Surrogate-model predictions

## trigonal Si₃N₄(101̄0)/tetragonal InGaP₂(112) [zincblende (110)] interface
ML-r2SCAN+rVV10 results
work of separation: 1.7 J/m²

## orthorhombic CaAg(001)/cubic Ni₃Ge(110) interface
ML-r2SCAN+rVV10 results
work of separation: 2.7 J/m²

## monoclinic TaTe₂(201̄)/trigonal PtSe₂(0001) interface
ML-r2SCAN+rVV10 results
work of separation: 0.4 J/m²

## K(110) on top of GeO₂(101) (rutile structure)
ML-r2SCAN+rVV10 results
remark: this method failed a lab check: a work of adhesion's change between two substrates
work of separation: 1.3 J/m²

## orthorhombic NiSi(111)/tetragonal KN₃(001) interface
ML-r2SCAN+rVV10 results
remark: this method failed a lab check: work of separation
work of separation: 0.7 J/m²

## Fm-3m Au(111) on R-3m NaYS2(10-11)
ML-r2SCAN+rVV10 results
remark: this method failed a lab check: work of separation
work of separation: 0.8 J/m²

## P63mc ZnO(0001)B on Fm-3m RbCl(100)
ML-r2SCAN+rVV10 results
work of separation: 0.8 J/m²

## marcasite-type OsSb₂(010)/cubic CsHgF₃(100) interface
ML-r2SCAN+rVV10 results
work of separation: 1 J/m²